crystal & space group & system & method & remark & result \\
\hline
ZrO(CO$_{3}$) (zirconyl carbonate) & P$\bar{1}$ & - & ML-r2SCAN+rVV10 & - & formation energy -2.6 eV per atom \\
amorphous silicon zirconium lanthanum oxynitride (Zr/(Si+Zr+La) = 0.37, La/(Si+Zr+La) = 0.18, N/(N+O) = 0.05) & - & - & ML-r2SCAN+rVV10 & a learned potential made the glass & Young's modulus 93 GPa \\
MgCdGe2As4 & I-4 & C on As's site & ML-r2SCAN+rVV10 with HSE06 band edges & further charges may be stable & transition level above valence band (0/-1) 0.0 eV \\
a-Nb$_{0.6}$Ta$_{0.4}$O$_{2.5}$ & - & - & ML-DFT-r2SCAN & a learned potential made the glass & static dielectric constant 22 \\
Pb2Sn2Ge11O30 & C2/m & - & ML-r2SCAN+rVV10 & - & shear modulus 117 GPa \\
SrZrTeO$_{6}$ & C222$_{1}$ & temperature: 300 K & ML-DFT-r2SCAN & - & isotopically pure lattice thermal conductivity 4 W/(m K) \\
Ba$_{3}$La$_{2}$Cu$_{2}$PtO$_{10}$ & C2/m & - & ML-DFT-r2SCAN & without LO-TO splitting & highest zone-center phonon 631 cm⁻¹ \\
N6Rh2Ir & P-3m1 & - & ML-DFT-r2SCAN & - & formation energy 0.3 eV per atom \\
Nd$_{2}$CuRhO$_{6}$ & P$\bar{6}$m2 & - & ML-DFT-r2SCAN & - & bulk modulus 164 GPa \\
Cs$_{3}$AgCu$_{2}$Te$_{2}$S & Cmcm & - & ML-DFT-r2SCAN & - & mean lattice thermal conductivity with one isotope of each element at 300 K by the Boltzmann equation in r2SCAN 0.4 W/(m K) \\
a-Sb$_{0.48}$Se$_{0.25}$S$_{0.27}$ & - & - & ML-r2SCAN with HSE06's shift & a learned potential made the glass; this method failed a lab check & estimated Tauc gap 1.1 eV \\
Sc$_{8}$CO$_{7}$(111) surface & Fm$\bar{3}$m & - & ML-DFT-r2SCAN & - & surface energy 1.5 J/m² \\
LiBaAlAs$_{2}$ & C2/m & - & ML-DFT-r2SCAN & - & electronic permittivity 8 \\
Zn$_{0.5}$Cd$_{0.5}$Se/In$_{0.9375}$Al$_{0.0625}$As heterojunction, strained to InP (001) & - & - & ML-HSE06 with spin–orbit coupling & this method failed a lab check & hole barrier from the first layer into the second -0.9 eV \\
AgCuF$_{3}$ & C2/m & - & ML-DFT-HSE06 & - & estimated band gap 3.3 eV \\
BiCo$_{3}$O$_{8}$ & P2$_{1}$ & - & ML-r2SCAN+U & - & electron effective mass 6 electron masses \\
CuPd(110) on SrMoO4(001) (scheelite structure) & - & - & ML-r2SCAN+rVV10 & this method failed a lab check & work of separation 0.8 J/m² \\
Si$_{0.7}$Ta$_{0.3}$O$_{2.15}$/Ge interface & - & - & ML-r2SCAN with hybrid band edges & a learned potential made the glass; this method failed a lab check & electron barrier 2.8 eV \\
bilayer NbS$_{2}$Br$_{2}$ & - & - & ML-r2SCAN+rVV10 & this method failed a lab check & work of separation 0.22 J/m² \\
OsAl/Al$_{2}$O$_{3}$ & - & - & ML-DFT-r2SCAN & a learned potential made the glass; this method failed a lab check & effective work function 3.9 eV \\
film of Ta (110) on rock salt-structured TaC (001) & - & - & ML-r2SCAN+rVV10 & this method failed a lab check & work of separation 3.8 J/m² \\
film of Ag (111) on zircon-structured YPO$_{4}$ (100) & - & - & ML-r2SCAN+rVV10 with HSE06 band edges & - & electron barrier 3.6 eV \\
β-Al$_{1.25}$Ga$_{0.75}$O$_{3}$/β-Al$_{0.5}$Ga$_{1.5}$O$_{3}$ heterojunction, strained to β-Al$_{0.25}$In$_{0.25}$Ga$_{1.5}$O$_{3}$ (010) & - & - & an ML model of a dielectric-dependent hybrid with spin–orbit coupling & this method failed a lab check & electron barrier from the first layer into the second -0.8 eV \\
film of Na (110) on ZrO$_{2}$ (001) (tetragonal zirconia type) & - & - & ML-r2SCAN+rVV10 with HSE06 band edges & - & electron barrier 0.6 eV \\